Estimated by a model fitted to DFT

Q: What does ML-r2SCAN give for Br migration by the interstitial mechanism in TiO2 (P42/mnm) (rutile, charge +3)?
A: The migration barrier is 1.24 eV.

Task: estimate the ML-estimated HSE06 result for the phosphorus-potassium pair (P_N–K_i) in gallium mononitride.
Answer: binding energy Eb for neutral defects (positive if bound) 0.18 eV

Task: estimate the ML-predicted r2SCAN result for C migration by the vacancy mechanism in Si3N4 (P63/m) (β-phase, on N's site, paired with a vacancy of N, charge 0).
Answer: migration barrier 5.07 eV

Q: What does ML-HSE06 give for the gallium-carbon pair (Ga_Ge–C_i) in argutite (germanium(IV) oxide)?
A: The binding energy Eb for Fermi level at the conduction band minimum (positive if bound) is 0.28 eV.

Task: estimate the ML-HSE06 result for the calcium-fluorine pair (Ca_Hf–F_i) in monoclinic ordered Hf0.5Zr0.5O2 (No. 7) (an ordered alloy) (remark: shallow levels aren't counted).
Answer: acceptor ionization energy (0/-) 1.01 eV

Q: What does ML-estimated HSE06 give for the beryllium-titanium pair (Be_O–Ti_Be) in wurtzite beryllium monoxide (No. 186)?
A: The binding energy Eb for Be_O²⁻ + Ti_Be⁰ ⇌ (Be_O–Ti_Be)²⁻ (positive if bound) is 3.53 eV.

Q: What does ML-HSE06 give for the silicon-vacancy pair (Si_N–V_N) in aluminium nitride?
A: The binding energy Eb for Si_N²⁺ + V_N⁺ ⇌ (Si_N–V_N)³⁺ (positive if bound) is 0.15 eV.

Q: What does ML-HSE06 give for Ba on Hf's site next to P on O's site in monoclinic HfO2 (P21/c)?
A: The binding energy Eb for neutral defects (positive if bound) is 3.97 eV.

Task: estimate the ML-estimated HSE06 result for Sn on In's site next to interstitial vanadium (V, which isn't a vacancy) in zinc-blende InP (F-43m) (remark: shallow levels aren't counted).
Answer: E_CBM - E(3+/2+) 1.03 eV

Q: What does estimated HSE06 give for the iron-iron pair (Fe_Zr–Fe_Zr) in monoclinic zirconium(IV) oxide?
A: The binding energy Eb for Fermi level in the middle of the gap (positive if bound) is -0.02 eV.

Task: estimate the ML-r2SCAN result for diffusion of interstitial niobium in germanium (q = +2).
Answer: migration barrier 1.53 eV

Task: estimate the estimated HSE06 result for W migration by the vacancy mechanism in Si (Fd-3m) (diamond-cubic, on Si's site, paired with a vacancy of Si, charge 0).
Answer: migration barrier 2.41 eV